Calculated results with some random noise added

With approximate HSE06, we obtain for the complex formed by a B atom occupying a Ga lattice site and a Si atom occupying a Ga lattice site (B_{Ga}–Si_{Ga}) in ZB GaAs an E_b for neutral defects (positive if bound) of -0.32 eV.
Calculations on the complex formed by substitutional B and the O interstitial (B_{Ge}–O_{i}) in Ge-I with approximate HSE06 yield an E_b for B_{Ge}^- + O_{i}^0 ⇌ (B_{Ge}–O_{i})^- (positive if bound) of 0.96 eV.
With approximate HSE06, we obtain for Se on S's site next to interstitial H in 2H-MoS2 in P63/mmc an E_b for neutral defects (positive if bound) of 0.38 eV.
Calculations on the complex formed by a Mg atom occupying an In lattice site and a Si atom occupying an In lattice site (Mg_{In}–Si_{In}) in bixbyite In2O3 in Ia-3 with approximate HSE06 yield an E_b for Mg_{In}^- + Si_{In}^+ ⇌ (Mg_{In}–Si_{In})^0 (positive if bound) of 0.34 eV.
Calculations on the complex formed by a C atom occupying an O lattice site and a missing O atom (C_{O}–v_{O}) in monoclinic HfO2 with approximate HSE06 (remark: C_O–v_O(+8) may not be converged; the host may rearrange around C_O(+6); C_O(+6) may not be converged) yield an E_b for C_{O}^6+ + v_{O}^2+ ⇌ (C_{O}–v_{O})^8+ (positive if bound) of -2.15 eV.
With approximate HSE06, we obtain for Al on Si's site next to Sc on Si's site in 4H-SiC in P63mc an E_b for Fermi energy at mid-gap (positive if bound) of -0.69 eV.
With approximate HSE06, we obtain for the complex formed by substitutional B and substitutional Sn (B_{C}–Sn_{C}) in cubic C in Fd-3m an E_b for neutral defects (positive if bound) of 1.35 eV.
With approximate HSE06, we obtain for the complex formed by Si on the N site and a missing N atom (Si_{N}–v_{N}) in β-Si3N4 an E_b for Si_{N}^2+ + v_{N}^+ ⇌ (Si_{N}–v_{N})^3+ (positive if bound) of -0.07 eV.
Calculations on the complex formed by a B atom occupying an Al lattice site and a native N interstitial (B_{Al}–N_{i}) in wurtzite AlN in P63mc with approximate HSE06 yield an E_b for B_{Al}^0 + N_{i}^+ ⇌ (B_{Al}–N_{i})^+ (positive if bound) of 1.29 eV.
With approximate HSE06, we obtain for the complex formed by a missing In atom and the H interstitial (v_{In}–H_{i}) in monoclinic ZnGaInO4 in P2/m (long-range-ordered alloy) an E_b for v_{In}^2- + H_{i}^+ ⇌ (v_{In}–H_{i})^- (positive if bound) of 2.46 eV.
Calculations on the complex formed by a S atom occupying an O lattice site and a S atom occupying an O lattice site (S_{O}–S_{O}) in β-Ga2O3 with approximate HSE06 yield an E_b for S_{O}^0 + S_{O}^2+ ⇌ (S_{O}–S_{O})^2+ (positive if bound) of 1.03 eV.
With approximate HSE06, we obtain for Ge on Y's site next to Zr on Y's site in cubic Y2O3 in Ia-3 an E_b for Ge_{Y}^+ + Zr_{Y}^+ ⇌ (Ge_{Y}–Zr_{Y})^2+ (positive if bound) of 0.2 eV.
Calculations on B on Si's site next to interstitial Cr in diamond cubic Si in Fd-3m with approximate HSE06 yield an E_b for B_{Si}^- + Cr_{i}^+ + h⁺ ⇌ (B_{Si}–Cr_{i})^+ (positive if bound) of 0.52 eV.
Calculations on Ag on Zn's site next to interstitial H in zinc-blende ZnS in F-43m with approximate HSE06 yield an E_b for Ag_{Zn}^- + H_{i}^+ ⇌ (Ag_{Zn}–H_{i})^0 (positive if bound) of 1.22 eV.
Calculations on the complex formed by a B atom occupying a Ga lattice site and an O atom occupying a N lattice site (B_{Ga}–O_{N}) in α-GaN with approximate HSE06 yield an E_b for Fermi energy at mid-gap (positive if bound) of 0.4 eV.
With approximate HSE06, we obtain for the complex formed by a La atom occupying an Al lattice site and an Y atom occupying an Al lattice site (La_{Al}–Y_{Al}) in sapphire (Al2O3) an E_b for La_{Al}^0 + Y_{Al}^0 + e⁻ ⇌ (La_{Al}–Y_{Al})^- (positive if bound) of 0.54 eV.